Estimates from a network trained on simulations for possibly hypothetical materials (not simulated directly)

With ML-DFT-r2SCAN, we obtain for Tl2SiO3(110) (C2/c, #15) an ionization energy of 5.10 eV.